Estimated by a model fitted to DFT

Crystal & Method & Remark & Interfacial work of separation [J m⁻²] \\
\hline
Pd$_{3}$P$_{2}$S$_{8}$ (0001) [P-3m1] with a Mo$_{3}$Ge (100) [Pm-3n] overlayer & ML-estimated r2SCAN+rVV10 & this method failed a lab check: work of separation & 2.1 \\
Pm-3m YMg(110) on Fd-3m Si(111) & ML-estimated r2SCAN+rVV10 & this method failed a lab check: work of separation & 2.9 \\
I4/mcm CuAl2(211) on Fm-3m Co2MnSn(100) & ML-estimated r2SCAN+rVV10 & - & 4 \\
Ti$_{5}$Si$_{3}$ (10-10) [P6$_{3}$/mcm] with a HfW$_{2}$ (110) [Fd-3m] overlayer & ML-estimated r2SCAN+rVV10 & - & 5.3 \\
LiPd (10-11) [P-6m2] with a NiSi (011) [Pnma] overlayer & ML-estimated r2SCAN+rVV10 & - & 2.7 \\
P63/mmc AuSn(10-10) on I41/amd Mo2N(001) & ML-estimated r2SCAN+rVV10 & - & 2.3 \\
Cmcm TiSi2(001) on P63/mmc Sr(0001) & ML-estimated r2SCAN+rVV10 & - & 1.5 \\
Si (111) [Fd-3m] with a Ni$_{3}$Si (111) [Pm-3m] overlayer & ML-estimated r2SCAN+rVV10 & this method failed a lab check: work of separation & 3.3 \\
MgGeAs$_{2}$ (100) [I-42d] with a CrB$_{4}$ (100) [Pnnm] overlayer & ML-estimated r2SCAN+rVV10 & this method failed a lab check: work of separation & 3.2 \\
YSi$_{2}$ (001) [I4$_{1}$/amd] with an YbSi$_{2}$ (11-21) [P6/mmm] overlayer & ML-estimated r2SCAN+rVV10 & - & 1.8 \\
Tl (0001) coating on TiO$_{2}$ (110) (brookite structure) & ML-estimated r2SCAN+rVV10 & this method failed a lab check: a work of adhesion's change between two substrates & 0.6 \\
Ag (100) [Fm-3m] with a NbB (111) [Cmcm] overlayer & ML-estimated r2SCAN+rVV10 & - & 2.7 \\